Surrogate-model predictions

1. Si3N4 in P63/m, Br hopping via vacancies, β-phase, on N's site, paired with a vacancy of N, charge +3: estimated r2SCAN long-range migration barrier 4.97 eV
2. zincblende boron nitride, complex formed by the vanadium interstitial and B-site Lu: estimated DFT-HSE06 (remark: shallow levels aren't counted) transition level above valence band (+2/+1) 2.93 eV
3. α-quartz SiO2, complex of Cu occupying one Si site and an interstitial Cr atom at nearest-neighbour separation: surrogate HSE06 neutral complex dissociation energy 7.18 eV
4. HfO2 in Pca21, interstitial Ti with charge +3, polar orthorhombic: surrogate r2SCAN energy barrier for diffusion (excluding formation) 2.72 eV
5. Ge, P interstitial, q = -1, diamond-cubic: estimated r2SCAN diffusion barrier 0.63 eV
6. CuAu-I ordered InGaAs2 in P-4m2, nearest-neighbor pair of phosphorus substituting for indium and barium replacing a gallium atom, an ordered alloy: surrogate HSE06 binding energy (positive if they attract) (Ba_Ga(-1) + P_In(+2) → Ba_Ga–P_In(+1)) 1.06 eV
7. diamond cubic Si in Fd-3m, one Cl atom in an interstitial position with O on the Si sublattice as its nearest neighbour: surrogate HSE06 binding energy (positive if they attract) (O_Si(0) + Cl_i(0) → O_Si–Cl_i(0)) 2.49 eV
8. monoclinic ZrO2, complex of a Hf_Zr substitution and an extra, interstitial Mn atom: ML-predicted HSE06 binding energy with pair and constituents neutral 0.04 eV
9. bulk 2H-MoS2, Ca at a site normally held by Mo in the first coordination shell of H at an interstitial site: ML-HSE06 (remark: shallow levels aren't counted) (0/-1) level measured from the valence band maximum 0.22 eV
10. wurtzite AlN, Fe_Al substitution paired with a H atom at an interstitial site: ML-predicted HSE06 (remark: shallow levels aren't counted) transition level above valence band (+1/0) 1.98 eV
11. zinc-blende BAs, 1NN complex of As at a site normally held by B with the Sc_B substitutional defect: estimated HSE06 energy lowering upon pairing, As_B(0) + Sc_B(0) → As_B–Sc_B(0) 0.12 eV
12. CdTe in F-43m, Zr in interstitial configuration with charge 0, zinc-blende: surrogate HSE06 migration energy 1.13 eV
13. SiC in F-43m, Ta migration by the vacancy mechanism, 3C, on Si's site, paired with a vacancy of Si, charge +1: ML-estimated r2SCAN hopping barrier for long-range diffusion 5.58 eV
14. bulk 2H-WSe2, barium at a tungsten site paired with a vacancy on the selenium site: ML-predicted HSE06 E_B (neutral) 1.79 eV
15. sapphire (Al2O3), Ni on Al's site next to Sc on Al's site: ML-estimated HSE06 (remark: shallow levels aren't counted) +2/+1 charge-state transition energy above the VBM 0.16 eV
16. monoclinic Ga2O3, Mn_i defect immediately neighbouring a single O interstitial: ML-predicted HSE06 (remark: shallow levels aren't counted) location of ε(+3/+2) above the valence band edge 1.23 eV
17. anatase TiO2 in I41/amd, Te on the O sublattice as a nearest neighbour of O substituting for Ti: ML-HSE06 binding energy of the complex formed via O_Ti(0) + Te_O(+2) → O_Ti–Te_O(+2) 2.28 eV
18. SnO2, H atom at an interstitial site [-1], rutile: ML-r2SCAN energy barrier for diffusion (excluding formation) 0.72 eV
19. crystalline InGaZnO4, with Ga and Zn ordered in rows, Sc on the Zn site next to a V_Ga vacancy: ML-estimated HSE06 binding energy (positive if they attract) (Sc_Zn(+1) + v_Ga(-2) → Sc_Zn–v_Ga(-1)) 1.01 eV
20. Si2N2O in Cmc21, F at a site normally held by O with the Nb_Si substitutional defect as its nearest neighbour: ML-predicted HSE06 (remark: shallow levels aren't counted) transition level above valence band (0/-1) 4.48 eV
21. HfZrO4 in Pc, Al in place of one Hf atom paired with a Sr_Hf substitution, an ordered alloy: ML-estimated HSE06 (remark: shallow levels aren't counted) 0/-1 charge-state transition energy above the VBM 1.03 eV
22. zinc-blende InP, 1NN complex of an interstitial K atom with one Ga atom in place of a host P atom: ML-HSE06 (remark: shallow levels aren't counted) +1/0 level, VBM-referenced 0.56 eV
23. romarchite (SnO), Be on Sn's site next to Y on Sn's site: ML-predicted HSE06 pair binding energy at total charge +1 0.32 eV
24. zinc-blende GaP, Te_P-Zr_Ga complex: ML-estimated HSE06 (remark: shallow levels aren't counted) transition level above valence band (+1/0) 1.59 eV
25. zinc-blende SiGe, C on Si's site next to interstitial C, an ordered alloy: ML-predicted HSE06 binding energy (positive if they attract) (between neutral defects) 1.35 eV
26. alpha-BeO, 1NN complex of one F atom in an interstitial position with P at a site normally held by Be: ML-estimated HSE06 binding energy of the pair in charge state +2 2.91 eV
27. alpha-quartz GeO2, Sn on Ge's site next to Ti on Ge's site: ML-HSE06 (remark: shallow levels aren't counted) transition level above valence band (+1/0) 0.44 eV
28. hexagonal La2O3 in P-3m1, one Sr atom in place of a host La atom with a single Fe interstitial as its nearest neighbour: ML-estimated HSE06 stabilization energy of the pair in Sr_La(-1) + Fe_i(0) → Sr_La–Fe_i(-1) 0.2 eV
29. B1 MgO, Li occupying one Mg site in the first coordination shell of a single Sn atom replacing Mg: ML-estimated HSE06 (remark: shallow levels aren't counted) ε(+1/-1) above the valence band maximum 4.95 eV
30. wurtzite GaN, complex of P substituting for N and Y replacing a Ga atom: ML-HSE06 (remark: shallow levels aren't counted) +5/+4 thermodynamic level (from VBM) 0.04 eV
31. bulk 2H-WS2, Se at a S site beside substitutional Na on the W sublattice: ML-predicted HSE06 (remark: shallow levels aren't counted) thermodynamic -1/-2 level above the valence band 0.77 eV
32. bixbyite In2O3 in Ia-3, Na on In's site next to interstitial vanadium (V, which isn't a vacancy): estimated HSE binding energy (neutral pair from neutral constituents, positive means attraction) 5.87 eV